Estimates for ideal, clean interfaces

With surrogate r2SCAN+rVV10, we obtain for a Pm-3m SrMg(111)/P63mc AlN(10-10) junction (remark: this method failed a lab check: work of separation) a work of separation per unit area of 1.98 J/m2.
With surrogate r2SCAN+rVV10, we obtain for a Pm-3m Ti3InN(100)/Pnnm FeAs2(101) junction (remark: this method failed a lab check: work of separation) a work of separation per unit area of 3.28 J/m2.
With surrogate r2SCAN+rVV10, we obtain for a Cmcm NiB(111)/P-3m1 Ta2C(10-10) junction a work of separation per unit area of 5.82 J/m2.
Calculations on a Pnma Ni3B(001)/I41md NbP(001) junction with surrogate r2SCAN+rVV10 yield a work of separation per unit area of 4.8 J/m2.
Calculations on a P6/mmm HfB2(0001)/Fd-3m MgCu2(111) junction with surrogate r2SCAN+rVV10 yield a work of separation per unit area of 4.09 J/m2.
With surrogate r2SCAN+rVV10, we obtain for P21/m HfTe3(001) on F-43m GaAs(110) (remark: this method failed a lab check: work of separation) a work of separation per unit area of 0.4 J/m2.
With surrogate r2SCAN+rVV10, we obtain for a Cmcm CrB(010)/P63/mmc MnAs(10-10) junction a work of separation per unit area of 2.96 J/m2.
With surrogate r2SCAN+rVV10, we obtain for a Fm-3m SrO(100)/P-43m Cu3VSe4(100) junction a work of separation per unit area of 0.97 J/m2.
With surrogate r2SCAN+rVV10, we obtain for I4/mcm Co2B(110) on Pm-3m CoAl(110) a work of separation per unit area of 4.58 J/m2.
Calculations on Pmmn Ag3Sn(021) on I41/amd Mo2N(101) with surrogate r2SCAN+rVV10 yield a work of separation per unit area of 3.32 J/m2.
With surrogate r2SCAN+rVV10, we obtain for the Fe(110)/Ta2C(01−12) interface (remark: this method has passed no lab check, and failed one on pairs that react) an interface separation energy of 4.23 J/m2.
With surrogate r2SCAN+rVV10, we obtain for a Fm-3m Ag(111)/P-3m1 Sm2O2S(01-11) junction (remark: this method failed a lab check: work of separation) a work of separation per unit area of 0.7 J/m2.
Calculations on an I-42d CuInS2(110)/P21/m TiS3(10-1) junction with surrogate r2SCAN+rVV10 yield a work of separation per unit area of 0.35 J/m2.
Calculations on a Pm-3m KTaO3(110)/P63/mmc GaSe(0001) junction with surrogate r2SCAN+rVV10 yield a work of separation per unit area of 0.27 J/m2.
Calculations on a Fm-3m Co2MnGa(110)/I41/amd YSi2(101) junction with surrogate r2SCAN+rVV10 yield a work of separation per unit area of 3.04 J/m2.
With surrogate r2SCAN+rVV10, we obtain for an I41/amd YPO4(100)/Pnma SrZnO2(001) junction a work of separation per unit area of 1.97 J/m2.